The numbers that follow are not calculations or measurements: all are machine-learned estimates of what the specified method would give. Some random noise has been added.

Turning to an interstitial Cu atom immediately neighbouring C at a site normally held by Se in zinc-blende ZnSe (remark: all defects neutral), the estimated HSE06 defect-pair binding energy amounts to 3.1 eV.
The relaxed interfacial work of separation for a layer of Al3Sc(111) on a substrate of C49-type TiSi2(001) with Cl at a dose of 1.3e15 cm^-2 sandwiched between them (remark: not checked against measurements), according to estimated r2SCAN, is 0.1 J/m2.
Q: What is the estimated HSE06 neutral-pair binding energy (positive when the pair is more stable than its separate neutral parts) for the Nb-on-Si substitution as a nearest neighbour of an interstitial vanadium atom in SiC (F-43m)? A: about 1.94 eV.
Entry for interstitial Au attached to the dopant-decorated vacancy Te2V in silicon: estimated HSE06 interstitial binding energy (relative to the existing neutral cluster and a distant neutral interstitial, positive if bound) = 3.5 eV.
We report the estimated HSE06 pairing energy (isolated neutral defects minus neutral pair, positive if bound) for the Mn interstitial immediately neighbouring Ti on the Ge sublattice in germanium as 2.6 eV.
Note on a pair of adjacent defects in ZnTe comprising an interstitial Fe atom and an extra Co atom between lattice sites (remark: all defects neutral): pairwise binding energy with estimated HSE06 is 1.7 eV.
Method: estimated r2SCAN; property: relaxed work of separation (impurity left on the energetically preferred surface); structure: Ag(111) on rutile-type SnO2(100) with an amount of H equivalent to 0.90 ML where the two meet (remark: not checked against measurements); value: 0.0 J/m2.
Evaluating the defect-pair binding energy for Cr substituting for Ge and Cd occupying one Ge site side by side in SiGe, ordered as zinc blende (the real alloy is random) (remark: all defects neutral) with estimated HSE06 gives 1.0 eV.
The estimated r2SCAN prediction for the interfacial work of separation (both surfaces relaxed, impurity retained by the one that binds it more strongly) of corundum-type Ga2O3(0001) coated with Ni(111), with Si impurities at 1.2e15 cm⁻² at the boundary (remark: not checked against measurements) is 1.1 J/m².
Result for Br on the Se sublattice directly beside the F-on-Se substitution in monolayer MoSe2, estimated HSE06 level, binding energy (energy released when two neutral defects form a neutral pair): about 1.3 eV.
For a substitutional Ga atom at an interface site in the HfN/Si(110) stack (remark: an idealized interface), we find the estimated r2SCAN segregation energy per dopant atom to be about -0.72 eV.
Estimated HSE06 | the Bi2V cluster in Ge with one Zr atom in an interstitial position attached | capture energy (drop in energy on adding one neutral interstitial to the neutral cluster) | 2.3 eV
The predicted interstitial trapping energy (energy before capture minus energy after, neutral charge states throughout) for the vacancy-centred BV cluster in germanium with an interstitial Ti atom attached, using estimated HSE06, is about 3.91 eV.
